Rough figures, taken from calculations and perturbed at random.

Applied to Cr in the Mo matrix (T = 550 K), approximate r2SCAN meta-GGA gives the ΔG_seg (bulk → GB) as -0.65 eV.
For a system consisting of a pair made of germanium incorporated on the aluminum sublattice and lanthanum incorporated on the aluminum sublattice (Ge_Al–La_Al) in alpha-aluminum(III) oxide, the approximate PBE0 E_b (energy released on pairing) for (Ge_Al–La_Al)[+1] from Ge_Al[+1] + La_Al[0] is about 0.39 eV.
At the approximate r2SCAN (VASP, relaxed) level, the electron SBH shift for silicon contacted by amorphous Ti0.50Si0.50 (sample 10) with B in place of Si at site 2 of plane 4 (4 neighboring Si atoms) is about 0.7 eV.
Our approximate HSE06 hybrid DFT estimate of the E_b (energy released on pairing) for neutral defects for an arsenic–indium divacancy (V_As–V_In) in CuAu-type GaInAs2 (modeled as an ordered alloy) (remark: v_In can rearrange into a lower defect) is 2.0 eV.
